Within ML-r²SCAN, Ra₂NaCdRu₄O₁₄ (space group P4mm, No. 99) is found to have a Drude plasma frequency of 1.9 eV.
Within ML-HSE06, a Sn_Te center in K₆Sc₄Sn₅Hg₃Te₂₀ (space group P1̄, No. 2) (remark: further charges may be stable) is found to have an E(0/-) - E_VBM of 0.8 eV.
Within ML-r2SCAN+rVV10, Al₀.₄₃Ge₀.₃₅Se₀.₂₂ glass (remark: a learned potential made the glass) is found to have a density of 4.2 g/cm3.
P42/mnm MgF2(110) on P-3m1 CaMg2Sb2(0001) was studied in ML-r2SCAN+rVV10 with HSE06 band edges, where its hole barrier from the film into the substrate equals -7.2 eV.